{"compound": "hafnium zinc boride (HfZnB)", "space_group": "Pbam", "system": "(111) surface", "method": "ML-r2SCAN meta-GGA", "surface energy σ [J/m^2]": 2.3}
{"compound": "Cr3Ir2SiC (100)", "space_group": "Fd-3m", "method": "ML-DFT (PBEsol)", "surface energy σ [J/m^2]": 3.0}
{"compound": "ZrSe2S (10-1)", "space_group": "P21/m", "method": "ML-r2SCAN+D4", "surface energy σ [J/m^2]": 0.2}
{"compound": "V5B2S (301)", "space_group": "I4/mcm", "method": "ML-r2SCAN+rVV10", "surface energy σ [J/m^2]": 3.2}
{"compound": "NaSc3TaSb3O13 (001)", "space_group": "P21/c", "method": "ML-r2SCAN+rVV10", "surface energy σ [J/m^2]": 0.8}
{"compound": "AuSb", "space_group": "Cmcm", "system": "(130) surface", "method": "ML-r2SCAN meta-GGA", "surface energy σ [J/m^2]": 0.4}
{"compound": "Sb2SiSe (20-21)", "space_group": "P-6m2", "method": "ML-r2SCAN meta-GGA", "surface energy σ [J/m^2]": 0.3}
{"compound": "BaHg2Bi2", "space_group": "P-3m1", "system": "(10-11) surface", "method": "ML-r2SCAN+rVV10", "surface energy σ [J/m^2]": 0.4}
{"compound": "Pr2Co2V intermetallic", "space_group": "C2/c", "system": "(10-1) surface", "method": "ML-r2SCAN meta-GGA", "surface energy σ [J/m^2]": 1.0}
{"compound": "lanthanum zinc tin oxide (LaZn2Sn3O)", "space_group": "Fd-3m", "system": "(211) surface", "method": "ML-r2SCAN meta-GGA", "surface energy σ [J/m^2]": 0.6}
{"compound": "Ag5Ga3 intermetallic", "space_group": "Pmm2", "system": "(010) surface", "method": "ML-r2SCAN meta-GGA", "surface energy σ [J/m^2]": 0.8}
{"compound": "calcium aluminum silicide (CaAlSi)", "space_group": "P-6m2", "system": "(11-22) surface", "method": "ML-r2SCAN meta-GGA", "surface energy σ [J/m^2]": 0.9}
{"compound": "iridium palladium platinum oxide (IrPdPtO6)", "space_group": "Cmcm", "system": "(130) surface", "method": "ML-r2SCAN meta-GGA", "surface energy σ [J/m^2]": 1.4}
{"compound": "MgAg6Bi intermetallic", "space_group": "Fm-3m", "system": "(111) surface", "method": "ML-r2SCAN meta-GGA", "surface energy σ [J/m^2]": 0.7}
{"compound": "yttrium ruthenium arsenide (YRu2As2)", "space_group": "I4/mmm", "system": "(101) surface", "method": "ML-r2SCAN meta-GGA", "surface energy σ [J/m^2]": 1.4}
{"compound": "ZnCrO(PO4)", "space_group": "C2/c", "system": "(10-2) surface", "method": "ML-r2SCAN+U", "surface energy σ [J/m^2]": 1.1}
{"compound": "titanium molybdenum cobalt antimonide (Ti2MoCoSb2)", "space_group": "R3m", "system": "(01-12) surface", "method": "ML-r2SCAN meta-GGA", "surface energy σ [J/m^2]": 1.7}
{"compound": "Ni3P2Se8", "space_group": "P-3m1", "system": "(10-18) surface", "method": "ML-r2SCAN+rVV10", "surface energy σ [J/m^2]": 0.3}
{"compound": "niobium aluminum boride (Nb2AlB6)", "space_group": "P6/mmm", "system": "(11-22) surface", "method": "ML-r2SCAN+rVV10", "surface energy σ [J/m^2]": 2.2}
{"compound": "Li3Cd2GeAs", "space_group": "P-4m2", "system": "(112) surface", "method": "ML-r2SCAN meta-GGA", "surface energy σ [J/m^2]": 0.6}
{"compound": "Tm3Al2", "space_group": "P42/mnm", "system": "(110) surface", "method": "ML-r2SCAN+rVV10", "surface energy σ [J/m^2]": 1.5}
{"compound": "aluminum magnesium antimonide (AlMg3Sb3)", "space_group": "R3c", "system": "(10-11) surface", "method": "ML-r2SCAN meta-GGA", "surface energy σ [J/m^2]": 0.4}
{"compound": "Sc3CdC", "space_group": "Pm-3m", "system": "(210) surface", "method": "ML-r2SCAN meta-GGA", "surface energy σ [J/m^2]": 1.7}
{"compound": "Sr2CdSb2", "space_group": "Cmc21", "system": "(530) surface", "method": "ML-r2SCAN+rVV10", "surface energy σ [J/m^2]": 0.7}